Surrogate-model predictions

ML-r2SCAN+rVV10 predicts that the HfB₂(0001)/PtCoO₂(011̄2) interface has a W_sep of 4.62 J/m². ML-r2SCAN+rVV10 gives F-43m AlP(110) on P4/nmm ThOS(001) a W_sep of 0.52 J/m². ML-r2SCAN+rVV10 predicts that the LiTa₃O₈(110)/Cs₂PbCl₆(110) interface has a W_sep of 0.26 J/m². ML-r2SCAN+rVV10 gives the Rb₂Se₃(110)/HfSe₂(0001) interface a W_sep of 0.27 J/m². ML-r2SCAN+rVV10 gives the Ni₃Sn₄(201̄)/HfTe₅(010) interface a W_sep of 0.74 J/m². ML-r2SCAN+rVV10 gives the Ni₃Ge(111)/Ca₂ZnN₂(001) interface (remark: this method failed a lab check: work of separation) a W_sep of 1.22 J/m². ML-r2SCAN+rVV10 predicts that the Yb(111)/MgPd(100) interface has a W_sep of 3.17 J/m². ML-r2SCAN+rVV10 gives the CoGe(001)/LaRh₂(100) interface a W_sep of 3.29 J/m². ML-r2SCAN+rVV10 predicts that the Ni₃Si(110)/PtTe₂(0001) interface has a W_sep of 2.2 J/m². ML-r2SCAN+rVV10 predicts that the YPt₃(110)/Zr₃Al₃C₅(0001) interface has a W_sep of 4.14 J/m². ML-r2SCAN+rVV10 gives Fm-3m Ni(100) on R-3m NaErS2(10-14) (remark: this method failed a lab check: work of separation) a W_sep of 1.72 J/m². ML-r2SCAN+rVV10 predicts that the YZn(111)/ZrSi₂(021) interface has a W_sep of 2.68 J/m². ML-r2SCAN+rVV10 predicts that Pm-3m SrHg(110) on Fm-3m Cu(100) has a W_sep of 2.11 J/m². ML-r2SCAN+rVV10 predicts that the WSi₂(101)/Co₂B(101) interface has a W_sep of 4.02 J/m². ML-r2SCAN+rVV10 predicts that the YSi(010)/Sb(0001) interface has a W_sep of 1.21 J/m². ML-r2SCAN+rVV10 predicts that the TiO₂(112) (I4₁/amd)/LaCrO₃(001) interface has a W_sep of 1.51 J/m².